| compound | space group | case | functional | enthalpy of solution from the pure element [eV] |
|---|---|---|---|---|
| Ni | P6_3/mmc, no. 194 | dilute Si dopant | ML-r2SCAN | -1.51 |
| Au | I4/mmm, no. 139 | dilute Ti dopant | ML-r2SCAN | -1.19 |
| Mn | P4_132, no. 213 | dilute In dopant | ML-r2SCAN | 0.06 |
| A15 W | - | dilute Te dopant | ML-r2SCAN | 3.04 |
| Ag | Fm-3m | dilute Te solute | ML-r2SCAN | 0.27 |
| Ge | Fm-3m, no. 225 | dilute Pd dopant | ML-r2SCAN | -0.10 |
| Re | P6_3/mmc, no. 194 | dilute Ru dopant | ML-r2SCAN | -0.37 |